These notes report only estimates from a machine-learned model of what the named methods would give, not calculations or measurements. Some random noise has been added.

We report the estimated HSE06 neutral-state binding energy for monolayer WSe2 with an adsorbed Na atom sitting right next to a single H adatom as 0.98 eV.
At the estimated HSE06 level, the pair binding energy for neutral pair from neutral constituents (energy cost of separating the pair) for the Pd-Cu pair (Pd_In–Cu_i) in CuAu-type In0.5Ga0.5As (ordered alloy structure) is 0.7 eV.
Applied to a vacancy of S next to Al on Zn's site in zinc-blende ZnS (F-43m), estimated HSE06 gives the binding energy (positive if they attract) (between neutral defects) as about 0.80 eV.
The estimated HSE06 number for the E_bind (positive = bound) for neutral defects of the Na-In pair (Na_i–In_C) in diamond (C) is about 4.43 eV.
Using estimated HSE06, we find that the binding energy (positive if they attract) (between neutral defects) for C on O's site next to interstitial Ag in theta-Al2O3 (C2/m) is about 3.24 eV.
The value we adopt for the estimated HSE06 binding energy of the complex for neutral pair from neutral constituents (positive if bound) of the bismuth–bromine complex ($\mathrm{Bi_{Ti}}$–$\mathrm{Br_{O}}$) in anatase TiO$_{2}$ is 1.1 eV.
Method: estimated HSE06; property: binding energy Eb (neutral defects, positive = bound); structure: a nearest-neighbor Ta_i–Pt_Ga pair in CuAu-I ordered In0.5Ga0.5As (ordered arrangement of the alloy atoms); value: about 2.0 eV.
This section concerns a chlorine atom occupying a tellurium lattice site paired with a phosphorus atom occupying a tellurium lattice site in cubic zinc telluride, whose binding energy Eb for neutral defects (energy cost of separating the pair) in estimated HSE06 is 1.8 eV.
We report the estimated HSE06 association energy (neutral defects, energy cost of separating the pair) for a defect pair of the chromium interstitial and arsenic on the antimony site ($\mathrm{Cr_{i}}$–$\mathrm{As_{Sb}}$) in zincblende GaSb as 0.1 eV.
According to estimated HSE06, the binding energy for an added Cl atom on top of the layer in the first coordination shell of the Na-on-Mo substitution in monolayer MoSe2 (remark: all defects neutral) equals 0.96 eV.
Estimated Eb (energy released on pairing) for neutral defects for the Mn_Si–C_O complex in sinoite (disilicon dinitride oxide) (estimated HSE06): 2.88 eV.
Estimated HSE06 predicts the E<sub>bind</sub> (neutral defects, energy cost of separating the pair) for N on C's site next to interstitial Sc in 3C-SiC (F-43m) to be 0.57 eV.
Density functional theory with estimated HSE06 puts the binding energy (positive if they attract) (between neutral defects) for the (Pt_Al–Si_Al) defect complex in corundum (Al₂O₃) at 0.5 eV.
Our estimated HSE06 estimate of the binding energy (positive if they attract) (between neutral defects) for the As-C pair (As_S–C_Zn) in cubic zinc sulfide is 4.0 eV.
For reference, the estimated HSE06 complex binding energy (positive means attraction) for neutral pair from neutral constituents for the Mn_Zr–C_i pair in zircon (ZrSiO4) is 4.1 eV.
In this work, the binding energy (positive = bound) for neutral defects for carbon incorporated on the zinc sublattice next to hydrogen at an interstitial site in ZnTe at the estimated HSE06 level is 2.81 eV.
The value we adopt for the estimated HSE06 defect-defect binding energy of the Te-on-Se substitution as a nearest neighbour of vanadium on the Mo sublattice in monolayer MoSe2 (remark: all defects neutral) is about 0.7 eV.
At the estimated HSE06 level, the pair binding energy for neutral defects (isolated defects minus complex) for the Cr–H complex (Cr_i–H_O) in monoclinic InGaZnO4 (P2/m, ordered alloy) is about 0.85 eV.
